Rough figures, taken from calculations and perturbed at random.

What does approximate r2SCAN give for the upper bound to the energy barrier for migration in three dimensions of the Cl–vacancy pair moving on the O sublattice in hexagonal La$_2$O$_3$ (q = +3) (remark: The guest and the vacancy have formal charges of one sign, so they may repel, and be kept together only by the definition; In r2SCAN a form with the empty site further from the guest, or the host further rearranged, lies up to 0.2 eV below the lowest compact form)? 3.4 eV.
If approximate r²SCAN+rVV10 with HSE06 band edges is used for the 2D heterostructure SrFI/bismuth telluride (remark: this method failed a lab check: barrier for holes), the resulting valence band offset of Bi$_2$Te$_3$ with respect to SrFI is 1.5 eV.
In the case of Ag diffusing interstitially in rutile SnO$_2$ (q = +2, unpaired electrons: 1), the upper bound to the energy barrier for migration in three dimensions from approximate r2SCAN is about 1.44 eV.
The predicted (0/+) donor level above the valence band for the P–vacancy complex (P$_\text{Si}$–v$_\text{Si}$) in zinc-blende SiGe (long-range-ordered alloy) (remark: P_Si–v_Si(+1) can rearrange into a lower defect; P_Si–v_Si can rearrange into a lower defect), using approximate HSE06, is about 0.60 eV.
For the Mg–S complex (Mg$_\text{Si}$–S$_\text{O}$) in alpha-quartz SiO$_2$ (No. 154), the complex binding energy for E$_F$ = E$_v$ + E$_g$/2 (positive means attraction) at the approximate HSE06 level of theory is 1.41 eV.
